Predictions of a model fitted to DFT for known or invented materials

tetragonal Ra7Cu16ScO16 (space group I-42m); ML-r2SCANh; estimated band gap Eg 0.00 eV
tetragonal Sr2GeSiN4 (space group I41/acd), N-site S; ML-r2SCAN with HSE06 band edges (remark: further charges may be stable); acceptor ionization energy (0/-1) 3.16 eV
triclinic Mg9V10O24 (space group P-1); ML-r2SCAN+U (remark: without LO-TO splitting); highest optical phonon frequency at Γ 672 1/cm
Ca15Ga6Bi13 (space group P-3); ML-r2SCAN, from the Fermi surface; average unscreened plasma frequency 1.33 eV
Ag2CdSnTe4 (space group I-42m), neutral Te vacancy, Te-rich; ML-r2SCAN+rVV10; ΔEf 1.58 eV
monoclinic Ag2HgSiO2S2 (space group C2); an ML model of an optimally tuned hybrid with spin-orbit coupling; estimated band gap Eg 1.88 eV
monoclinic ScB12H12(11-2) slab (space group C2/c); ML-r2SCAN; surface formation energy 0.23 J/m²
rhombohedral Bi10Te3 (space group R-3m); ML-PBEsol; bulk modulus B 37.5 GPa